MgCaPt2P2 in P-3m1 by ML-r2SCAN => R at λ = 650 nm 57.4 %
intermetallic YRhSn in P4/nmm, no. 129 by ML-r2SCAN => imaginary dielectric function ε$_2$ (interband only) at 1 eV 24.0
intermetallic BaRh$_3$Ta$_2$ in Cmcm, no. 63 by ML-r2SCAN (remark: probably metallic, and in good metals electrons carry most of the heat) => lower limit of lattice thermal conductivity 0.573 W m⁻¹ K⁻¹
ZnScAl$_2$As$_3$Te in Pmm2, no. 25 by ML-HSE06 => estimated E$_g$^SOC 1.33 eV
intermetallic Y$_2$NbPt$_4$Sr$_3$ in C2/m, no. 12 by ML-r2SCAN => volume-specific absorption cross-section σ$_{abs}$/V of a small sphere in H₂O (700–1350 nm) 6.44 μm²/μm³
NaAu$_2$Cl$_{12}$ (sodium gold chloride) in C2, no. 5 by ML-r2SCAN+rVV10 and r2SCAN => maximum longitudinal piezoelectric voltage coefficient 149 mV m/N
ScInHfS5 in P-1 by ML-r2SCAN shifted to the HSE06 gap => long-wavelength Δn 0.163
SrRuO$_2$S in P3m1, no. 156 by ML-r2SCAN shifted to the HSE06 gap => n$_o$(589 nm) 3.08
Ca5Zn2Ga in I4/mcm by ML-r2SCAN => α$_s$ (opaque sample) 32.3 %
Ba2Ag2TeGe2 in C2/m by ML-r2SCAN+rVV10 => universal anisotropy 0.97
Sr2Au4FeAl3 in Pnma by ML-r2SCAN => real relative permittivity (n² − k²) at 633 nm -9.6
Zn$_2$Fe$_4$CoRu$_2$F$_{24}$ in Cm, no. 8 by ML-r2SCAN+U+rVV10 shifted to the HSE06 gap => direct absorption onset at α = 1 μm⁻¹ 2.20 eV